Calculated results with some random noise added

1. HfO2 (space group Pca21), N on O's site next to a vacancy of O: approximate hybrid DFT (HSE06) (remark: a level of N_O–v_O may be missing) E<sub>b</sub> (energy cost of separating the pair) for N<sub>O</sub>[-] + v<sub>O</sub>[2-] ⇌ (N<sub>O</sub>–v<sub>O</sub>)[3-] 0.06 eV
2. m-zirconia, v<sub>O</sub>–Ti<sub>Zr</sub> complex: approximate hybrid DFT (HSE06) ε(+/0) − E<sub>v</sub> 4.12 eV
3. MgO (space group Fm-3m), Ga on Mg's site next to N on O's site: approximate hybrid DFT (HSE06) ε(0/2-) − E<sub>v</sub> 6.42 eV
4. hexagonal lanthanum oxide, v<sub>O</sub>–v<sub>La</sub> complex: approximate hybrid DFT (HSE06) (remark: the host may rearrange around v_La–v_O(+2); a lower state of v_La–v_O(+2) may be missing; the host may rearrange around v_La(0)) E<sub>b</sub> (energy cost of separating the pair) for v<sub>La</sub>[0] + v<sub>O</sub>[2+] ⇌ (v<sub>La</sub>–v<sub>O</sub>)[2+] 0.64 eV
5. cubic diamond (carbon), C<sub>i</sub>–As<sub>C</sub> complex: approximate hybrid DFT (HSE06) E<sub>b</sub> (energy cost of separating the pair) for As<sub>C</sub>[0] + C<sub>i</sub>[-] ⇌ (As<sub>C</sub>–C<sub>i</sub>)[-] 4.99 eV
6. zinc-blende SiGe (space group F-43m), v<sub>Ge</sub>–B<sub>Ge</sub> complex, compositionally ordered alloy: approximate hybrid DFT (HSE06) (remark: B_Ge–v_Ge(-1) can rearrange into a lower defect; v_Ge(0) can rearrange into a lower defect) E<sub>b</sub> (energy cost of separating the pair) for B<sub>Ge</sub>[-] + v<sub>Ge</sub>[0] ⇌ (B<sub>Ge</sub>–v<sub>Ge</sub>)[-] 0.05 eV
7. WSe2 (space group P63/mmc), Ru migration by the interstitial mechanism, bulk 2H, charge 0, unpaired electrons: 2: approximate DFT (r2SCAN) migration barrier in the (0 0 1) plane 0.41 eV
8. diamond cubic silicon, Se<sub>Si</sub>–Au<sub>Si</sub> complex: approximate hybrid DFT (HSE06) E<sub>b</sub> (energy cost of separating the pair) for Au<sub>Si</sub>[0] + Se<sub>Si</sub>[+] ⇌ (Au<sub>Si</sub>–Se<sub>Si</sub>)[+] 1.84 eV
9. wurtzite gallium nitride, Cd<sub>Ga</sub>: approximate hybrid DFT (HSE06) ε(0/-) − E<sub>v</sub> 0.89 eV
10. wurtzite AlN (space group P63mc), O on N's site next to interstitial H: approximate hybrid DFT (HSE06) E<sub>b</sub> (energy cost of separating the pair) for Fermi level at the conduction band minimum 0.03 eV
11. 4H-SiC (space group P63mc), P on Si's site next to Ti on Si's site: approximate hybrid DFT (HSE06) E<sub>b</sub> (energy cost of separating the pair) for P<sub>Si</sub>[+] + Ti<sub>Si</sub>[0] ⇌ (P<sub>Si</sub>–Ti<sub>Si</sub>)[+] -0.1 eV
12. rutile GeO2 (space group P42/mnm), vacancy of Ge next to a vacancy of O: approximate hybrid DFT (HSE06) (remark: v_Ge–v_O can rearrange into a lower defect; v_Ge can rearrange into a lower defect) E<sub>b</sub> (energy cost of separating the pair) for v<sub>Ge</sub>[3-] + v<sub>O</sub>[2+] ⇌ (v<sub>Ge</sub>–v<sub>O</sub>)[-] 3.87 eV
13. Cu2O (space group Pn-3m), Ca migration by the interstitial mechanism, cuprite, charge +2: approximate DFT (r2SCAN) 3D migration barrier 0.29 eV
14. sinoite (disilicon dinitride oxide), H<sub>i</sub>–Al<sub>Si</sub> complex: approximate hybrid DFT (HSE06) E<sub>b</sub> (energy cost of separating the pair) for Al<sub>Si</sub>[0] + H<sub>i</sub>[+] ⇌ (Al<sub>Si</sub>–H<sub>i</sub>)[+] 0.49 eV
15. cubic Sc2O3 (space group Ia-3), interstitial H next to interstitial H: approximate hybrid DFT (HSE06) E<sub>b</sub> (energy cost of separating the pair) for H<sub>i</sub>[-] + H<sub>i</sub>[+] ⇌ (H<sub>i</sub>–H<sub>i</sub>)[0] 0.63 eV
16. garnet YAG, Mo interstitial migration, 2+ charge state, unpaired electrons: 2: approximate DFT (r2SCAN) 3D migration barrier 1.16 eV
17. 2H-MoS2 (space group P63/mmc), Cl on S's site next to Nb on Mo's site: approximate hybrid DFT (HSE06) E<sub>b</sub> (energy cost of separating the pair) for neutral pair from neutral constituents 1.47 eV
18. beta-gallium oxide (space group C2/m), Zn<sub>Ga</sub>–In<sub>Ga</sub> complex: approximate hybrid DFT (HSE06) E<sub>b</sub> (energy cost of separating the pair) for In<sub>Ga</sub>[0] + Zn<sub>Ga</sub>[+] ⇌ (In<sub>Ga</sub>–Zn<sub>Ga</sub>)[+] -0.11 eV
19. B3 aluminum arsenide, O<sub>As</sub>–C<sub>As</sub> complex: approximate hybrid DFT (HSE06) E<sub>b</sub> (energy cost of separating the pair) for C<sub>As</sub>[-] + O<sub>As</sub>[+] ⇌ (C<sub>As</sub>–O<sub>As</sub>)[0] 0.58 eV
20. calcium fluoride (space group Fm-3m), O<sub>F</sub>–La<sub>Ca</sub> complex: approximate hybrid DFT (HSE06) (remark: the host may rearrange around La_Ca–O_F(-2)) ε(0/2-) − E<sub>v</sub> 9.36 eV
21. bulk 2H-tungsten disulfide, Na interstitial migration, 1+ charge state: approximate DFT (r2SCAN) (remark: r2SCAN's barrier changed by -0.16 eV from the smaller supercell to the larger, so it may not be converged in the cell's size) migration barrier in the (0 0 1) plane 1.6 eV
22. HZO (space group Pc), W<sub>Hf</sub>–Ga<sub>Hf</sub> complex, compositionally ordered alloy: approximate hybrid DFT (HSE06) (remark: a level of Ga_Hf–W_Hf may be missing) ε(2+/+) − E<sub>v</sub> 0.52 eV
23. zinc-blende GaP (space group F-43m), Cd on Ga's site next to Si on Ga's site: approximate hybrid DFT (HSE06) E<sub>b</sub> (energy cost of separating the pair) for Fermi level at the conduction band minimum 0.26 eV
24. cubic yttrium oxide (space group Ia-3), v<sub>O</sub>–v<sub>O</sub> complex: approximate hybrid DFT (HSE06) E<sub>b</sub> (energy cost of separating the pair) for v<sub>O</sub>[2+] + v<sub>O</sub>[2+] ⇌ (v<sub>O</sub>–v<sub>O</sub>)[4+] -1.5 eV